Estimates, from a fitted model

ML-estimated lattice parameter [ångströms]:
RhCuNiPd (Fm-3m) | 3.634
EuLi<sub>4</sub>Sb<sub>2</sub> (R-3m, #166) | 4.674
CuSrZn (P-62m, #189) | 6.56
Eu0.89K0.11Mn2As2 (P-3m1) | 4.259
CoZrSiNi (Fm-3m, #225) | 6.67
C<sub>6</sub>Cl<sub>2</sub>CuHg<sub>3</sub>N<sub>6</sub>S<sub>6</sub> (R3c, #161) | 11.99
NaPrSO (R-3m, #166) | 3.977
Tb<sub>3</sub>BSO<sub>9</sub> (P6<sub>3</sub>, #173) | 8.12
tetragonal NdSn2Hf2 (P4/mbm, no. 127) | 5.702
Pb<sub>3</sub>FeRuO<sub>7</sub> (I4/mmm, #139) | 4.865
LaCu<sub>3</sub>B<sub>4</sub>O<sub>12</sub> (Im-3, #204) | 10.70
SrNiBi (F-43m, #216) | 5.090
NaLaTe2 (P-421m) | 4.970
Cd<sub>20</sub>Ti<sub>2</sub>Sm (Fd-3m, #227) | 13.13
RhFe<sub>1.05</sub>Ga<sub>0.15</sub>Al<sub>0.85</sub> (F-43m, #216) | 5.726
Ca1.21Pr0.79CoO4 (I4/mmm) | 3.763